* MgBeSe2 [Pna21], interstitial Be: ML-DD-RSH-CAM (remark: further charges may be stable) donor level (+/0) above E_v 3.3 eV
* Y2ZrPd9 [Pmmm, #47]: ML-r2SCAN plasma energy 3.8 eV
* AgCd2AlO4 [I-42m, #121], Rh incorporated on the Al sublattice (Rh_Al): ML-HSE06 (remark: further charges may be stable) donor level (+/0) above E_v 0.9 eV
* LiAu3SeS3 [Fdd2], (101) surface, from the bulk band edges: ML-HSE06 ionization energy 6.2 eV
* SrSi3Rh2C5 [Pnma, #62]: ML-r2SCAN E_form -0.2 eV/atom
* Sm3TaV2In7Cu3 [P1, #1]: ML-r2SCAN G-modulus 44 GPa
* a-Zn–Ca–Si–O (25.9 at.% Zn, 15.6 at.% Ca, 5.7 at.% Si and 52.8 at.% O): ML-r2SCAN+rVV10 (remark: a learned potential made the glass) volumetric mass density 4.2 g/cc
* KMnRe2O8 [I-4, #82]: ML-r2SCAN (remark: without LO-TO splitting) highest optical phonon frequency at Γ 945 cm⁻¹
* Ir (iridium) [Fm-3m, #225], Bi at infinite dilution: ML-r2SCAN solution energy referenced to the solute's elemental chemical potential 3.0 eV
* TaWMo2 [Fm-3m]: ML-r2SCAN bulk modulus B 272 GPa
* Fe3S3Si2 [P-1], (011) surface: ML-r2SCAN vacuum work function 4.9 eV
* HfThSb13Ru4Pt [Amm2, #38]: ML-r2SCAN Tr(κ_L)/3 of the isotopically pure material at 300 K (BTE, r2SCAN functional) 2.8 W/(m·K)
* ErV2Te3(0001) [P-3m1, #164]: ML-r2SCAN vacuum work function 4.1 eV
* amorphous P8Se48Te44: ML-r2SCAN with HSE06's shift (remark: a learned potential made the glass; this method failed a lab check) estimated band gap energy by the Tauc method 0.8 eV
* InGaP (In fraction 0.25)/ZnSeTe (Te fraction 0.25) heterojunction (substrate: AlP(001)): ML-HSE06 + spin-orbit coupling (remark: this method failed a lab check) ΔE_v (In0.25Ga0.75P relative to ZnSe0.75Te0.25) -0.1 eV
* Zn2PO5 [Imm2, #44]: ML-HSE06 clamped-ion dielectric permittivity ε(∞) 2.6
* HfC on AlGaN2(0001): ML-r2SCAN with HSE06 band edges (remark: this method failed a lab check) Schottky barrier to the conduction band 2.1 eV
* Ra3Fe3(TeO6)(AsO4)2 [P321, #150]: ML-HSE06 estimated bandgap energy 3.5 eV
* Ga4Sb3As(100) [P-43m, #215], from the bulk band edges: ML-HSE06 ionization energy 4.7 eV
* a-Y–Si–O–N (23.4 at.% Y, 17.7 at.% Si, 36 at.% O and 23 at.% N): ML-HSE06 (remark: a learned potential made the glass) estimated band gap E_g including band-tail states 4.1 eV
* CrCFe6 [P4/mmm], C and Cr on each other's sites, charge: 0: ML-r2SCAN E_f (close antisite pair) 3.6 eV
* lanthanum lutetium oxide/PbTi0.25Ge0.75O3 heterojunction (substrate: LaAl0.75Sc0.25O3(001)): an ML model of a dielectric-dependent hybrid + spin-orbit coupling (remark: this method failed a lab check) ΔE_v (LaLuO3 relative to PbTi0.25Ge0.75O3) -0.3 eV
* a-Nb–O–N (33 at.% Nb, 36.2 at.% O and 30.8 at.% N): ML-r2SCAN+rVV10 (remark: a learned potential made the glass) ΔE_form -2.0 eV/atom
* Sr2LaCu2Si2Ni4As4 [P4/nmm, #129]: ML-PBEsol + spin-orbit coupling ρ(300 K) 31 uOhm cm